Surrogate-model predictions for possibly hypothetical materials (not calculations).

ML-r²SCAN gives non-crystalline germanium yttrium oxynitride (Ge0.52Y0.48O1.346N0.276) (remark: a learned potential made the glass) a formation energy of -2.59 eV/atom.

ML-r2SCAN+rVV10 gives non-crystalline As0.4Te0.36Ge0.24 (remark: a learned potential made the glass) a density of 5.18 g/cm³.

ML-r2SCAN+rVV10 with HSE06 band edges predicts that P63mc MoN(11-20) on P31c Si3N4(10-10) (remark: this method failed a lab check) has an electron barrier of 3.97 eV.

ML-r²SCAN gives tetragonal YMg4Au2 (space group P4122) a shear modulus of 24.3 GPa.

ML-HSE06+SOC predicts that the junction between Mg0.6875Cd0.3125S and Hg0.0625Mg0.9375S0.8125Se0.1875, strained to GaAs (110) (remark: this method failed a lab check) has a hole barrier from the first layer into the second of -0.09 eV.

ML-HSE06 gives AgC2N3 (space group Pnma) an electronic permittivity of 3.36.

ML-r2SCAN with HSE06 band edges gives a LaGa2/GaN(10-10) Schottky junction (remark: this method failed a lab check) an electron barrier of 0.95 eV.

ML-r²SCAN predicts that monoclinic Sc3Fe2Sn10 (space group P2/m) has an estimated band gap of 0.00 eV.

ML-r2SCAN+rVV10 gives trigonal YCF7 (space group P-3) an energy of formation of -3.06 eV/atom.

ML-r2SCAN+rVV10 with HSE06 band edges gives the interface between TiN(001) and ZrO2(001) (tetragonal zirconia type) an electron barrier of 0.86 eV.

ML-PBEsol predicts that hexagonal Sc10Mn9Al9Ga2Pd4 (space group P63/mmc) has a bulk modulus of 122 GPa.

ML-r2SCAN+rVV10 with HSE06 band edges gives Ir(001) on YVO4(110) (zircon structure) an electron barrier of 0.75 eV.

ML-r²SCAN gives tetragonal Ni3Cd (space group I4/mmm) a phonon-limited resistivity at 300 K of 7.3 μΩ cm.

ML-r2SCAN+rVV10 predicts that the P–In exchange defect in cubic BeZnIn7P11 (space group Fd-3m) (charge: 0) has an energy to exchange two nearby atoms of 1.48 eV.

ML-HSE06 predicts that monoclinic C11H15ClN2O3S (space group C2/c) has an electronic permittivity of 2.67.

ML-r²SCAN predicts that the (10-11) surface plane of hexagonal TaPdCu (space group P-6m2) has a surface energy of 2.16 J/m2.